According to ML-DFT (r2SCAN), a single zinc impurity atom in Ir in Fm-3m has a heat of solution from its element of -0.2 eV.
According to ML-DFT (r2SCAN), a single nickel impurity atom in Ru in Fm-3m has a heat of solution from its element of 0.4 eV.
At the ML-DFT (r2SCAN) level, a single tellurium impurity atom in Ni shows a heat of solution from its element of 0.7 eV.
At the ML-DFT (r2SCAN) level, a single titanium impurity atom in K in P63/mmc shows a heat of solution from its element of 1.7 eV.
According to ML-DFT (r2SCAN), a single lanthanum impurity atom in Mg in P63/mmc has a heat of solution from its element of 0.4 eV.
According to ML-DFT (r2SCAN), a dilute Ge solute in Sn in Fd-3m has a heat of solution from its element of 0.3 eV.
According to ML-DFT (r2SCAN), a single tin impurity atom in Rh in P63/mmc has a heat of solution from its element of -0.7 eV.
According to ML-DFT (r2SCAN), a single strontium impurity atom in Ti in Pm-3n has a heat of solution from its element of 3.1 eV.
At the ML-DFT (r2SCAN) level, a single ruthenium impurity atom in fcc In shows a heat of solution from its element of 1.2 eV.
At the ML-DFT (r2SCAN) level, a single cobalt impurity atom in bcc Ca shows a heat of solution from its element of 1.1 eV.
At the ML-DFT (r2SCAN) level, a single manganese impurity atom in Hf in P63/mmc shows a heat of solution from its element of 0.4 eV.